Approximate values: calculated results with some random noise added.

The entry for the C_{O}–Hf_{Si} pair in α-quartz SiO2 (remark: C_O–Hf_Si(-1) has rearranged away from the named sites; C_O–Hf_Si(-2) has rearranged away from the named sites) records the approximate r2SCAN (-/2-) thermodynamic transition level above the valence band edge as about 3.98 eV.
The table lists the approximate HSE06 + spin-orbit coupling conduction band offset (second layer relative to the first layer) for Si0.84375Ge0.15625/Si0.625Ge0.375 grown on Si(001) as about 0.26 eV.
Using approximate r²SCAN (VASP, relaxed, force limit: 0.01), we find that the energy of segregation from the bulk for the Ge-site C impurity in the amorphous overlayer of the Ti0.50(Si,Ge)0.50/Si0.5Ge0.5 contact (wide sample #3, site #17, neighbors Ti ×5, Ge ×1, Si ×3) is about -1.81 eV.
What does approximate HSE06 give for the conduction band offset (In0.5Ga0.5P relative to GaAs) of the In0.5Ga0.5P/GaAs(001) heterojunction? 0.13 eV.
Property: metastable (+/0) thermodynamic transition level below the conduction band edge; system: B on Si's site next to a vacancy of N in Si2N2O (Cmc21) (remark: B_Si–v_N can rearrange into a lower defect); approximate HSE06 value: 6.48 eV.
For the segregation free energy at grain boundaries (ΔF_seg) for rhodium in ruthenium at 900 K, the approximate r2SCAN value is -0.3 eV.
